Output of a DFT surrogate for possibly hypothetical materials (not calculations).

ML-DFT-r2SCAN run on cubic AuCu4Zr (space group F-43m) finished: formation energy = -0.27 eV/atom